# Surrogate-model predictions for possibly hypothetical materials

With ML-DFT-r2SCAN, we obtain for Ta5Ga2Sb (Fmmm) a predicted bandgap of 0.00 eV.
Calculations on Pb2Hg4O(NO3)6 (Fd-3m) with ML-DFT-r2SCAN yield a conduction-band effective mass of 1.21 m_e.
With ML-DFT-HSE06, we obtain for a N substitutional on S (NS) in monoclinic GeS$_{2}$ (P2$_{1}$/c, No. 14) (remark: further charges may be stable) an acceptor ionization energy (0/1-) of 1.36 eV.
With ML-r²SCAN+rVV10 with HSE06 band edges, we obtain for GaN(10$\bar{1}$0) (wurtzite structure) covered by Pd(001) a Φ$_{Bn}$ of 1.79 eV.
With ML-DFT-r2SCAN, we obtain for a-Fe$_{80}$Al$_{13}$B$_{7}$ (remark: a learned potential made the glass) a mass density (ρ) of 6.91 g/cm³.
With ML-r²SCAN+rVV10 with HSE06 band edges, we obtain for Ir(001) on Ta2O5(110) (B-type pentoxide structure) a Φ$_{Bn}$ of 2.11 eV.
Calculations on Sr vacancy hopping in orthorhombic NiSr$_{2}$O$_{4}$ (Pnma, No. 62) (ion charge: 2, path: the easiest) with ML-r²SCAN on a learned potential's paths yield an E$_{mig}$ of 1.04 eV.
Calculations on NH4RbCl2 (I41/amd) with ML-DFT-r2SCAN yield a conduction-band effective mass of 0.44 m_e.
Calculations on Pd vacancy hopping in orthorhombic Pd$_{2}$Ge (Pnnm, No. 58) (path: the easiest) with ML-r²SCAN on a learned potential's paths yield an E$_{mig}$ of 0.93 eV.
Calculations on a neutral Al vacancy (VAl) in monoclinic Al$_{7}$GaN$_{8}$ (Cm, No. 8) (Al-rich conditions) with ML-DFT-r2SCAN yield a formation energy of 9.49 eV.
With ML-DFT-HSE06, we obtain for a (110)-oriented surface of monoclinic C$_{21}$H$_{15}$ClO (Cc, No. 9) (from the bulk band edges) an E$_{vac}$ − E$_{VBM}$ of 5.80 eV.
Calculations on orthorhombic Ga$_{3}$ZnCo$_{3}$ (Pmmm, No. 47) with ML-DFT-r2SCAN yield a predicted bandgap of 0.00 eV.